All values below are estimates from a machine-learned model of what the named method would give, not calculations or measurements. Some random noise has been added.

For the solute segregation energy (energy with the dopant at its preferred interface site less that with it in the semiconductor) of one Ta atom in an interstitial position placed at the amorphous Y0.8Al0.2O1.5-on-Si(001) interface (remark: an idealized interface; a learned potential made the glass), estimated r2SCAN yields about -0.9 eV.
Note on the LaS/Ge(001) heterointerface hosting interstitial O (remark: an idealized interface): minimum segregation energy (interface minus semiconductor interior, at the most favourable site) with estimated r2SCAN is -2.7 eV.
Modelling a single In atom replacing Ge in the interfacial region of La (fcc)/Ge(001) (remark: an idealized interface) with estimated r2SCAN, one finds that the segregation energy (minimum dopant energy over interface sites minus its energy within the semiconductor) is -1.1 eV.
For reference, the estimated r2SCAN interface segregation energy for a single B interstitial at the plane of contact between PdSi and Ge(111) (remark: an idealized interface) is about -2.73 eV.
